None of the values below was calculated or measured; each is a machine-learned estimate of what the named method would yield. Some random noise has been added.

The surrogate DFT-HSE06 number for the binding energy E<sub>b</sub> (isolated defects minus complex) for neutral pair from neutral constituents of the Ru interstitial neighboring the Mn interstitial (Ru<sub>i</sub>–Mn<sub>i</sub>) in silicon-I is 1.4 eV.
In surrogate DFT-r2SCAN, the bulk-to-interface segregation energy associated with N at an interstitial site at the Si(100) face beneath a layer of amorphous Mg0.8Al0.2O1.1 (remark: an idealized interface; a learned potential made the glass) is -0.8 eV.
For reference, the surrogate DFT-r2SCAN best-site segregation energy for PtSn4 on SiGe(110) with the Sn_Si substitutional defect at the interface (remark: an idealized interface) is -0.41 eV.
The surrogate DFT-r2SCAN data give the work of separation for Cu(001) deposited over Cl at an areal density of 9.8 nm^-2 on B-terminated TaB2(0001) (remark: not checked against measurements) as 0.3 J/m².
[surrogate DFT-r2SCAN] The interfacial dopant segregation energy for the Sb-on-Si substitution placed at the ZrPt3 (relaxed from COD 1522858)-on-SiGe(110) interface (remark: an idealized interface) is about -1.0 eV.
The surrogate DFT-HSE06 data give the E$_b$ (energy released on pairing) for neutral pair from neutral constituents for the Br-Cl pair (Br$_\text{N}$–Cl$_\text{i}$) in gallium(III) nitride as 1.8 eV.
For reference, the surrogate DFT-r2SCAN relaxed work of adhesion for a layer of TiN(001) on a substrate of Mo5Si3(101) with Cl at 0.64 monolayer coverage sandwiched between them (remark: not checked against measurements) is 1.9 J/m².
In the case of a complex of an Y-site vacancy and a Co-on-Y substitution in cubic yttrium(III) oxide (Ia3̄), the binding energy of the complex for neutral pair from neutral constituents (energy released on pairing) from surrogate DFT-HSE06 is 0.67 eV.
For the Zn2Be2V cluster in Ge (remark: all defects neutral), the surrogate DFT-HSE06 overall binding energy is about 3.3 eV.
The surrogate DFT-HSE06 prediction for the binding energy (positive if they attract) (between neutral defects) of a C_i-Nb_i pair in zincblende ZnSe (F-43m) is about 4.31 eV.
In the case of the Cu interstitial next to a Nb-on-Ge substitution in zinc-blende SiGe (an ordered alloy), the E_bind (neutral defects, isolated defects minus complex) from surrogate DFT-HSE06 is 1.1 eV.
Applied to silicon containing interstitial Na attached to the vacancy-centred In3V cluster, surrogate DFT-HSE06 gives the capture energy (drop in energy on adding one neutral interstitial to the neutral cluster) as 1.09 eV.
We consider Ni on Al's site next to interstitial Zn in zinc-blende AlAs (F-43m), for which the surrogate DFT-HSE06 pair binding energy (isolated defects minus complex) for neutral defects is 1.7 eV.
In this work, the binding energy of the added interstitial for a single Ni interstitial bound to a vacancy whose nearest neighbours include one Bi in Ge (remark: all defects neutral) at the surrogate DFT-HSE06 level is 2.5 eV.
With exchange and correlation described by surrogate DFT-r2SCAN, the relaxed adhesion energy (work per area to split the interface, minimized over which surface keeps the impurity) for Bi(0001) deposited over C at a coverage of 0.83 ML on MoSi2(101) (remark: not checked against measurements) is about 0.65 J/m².
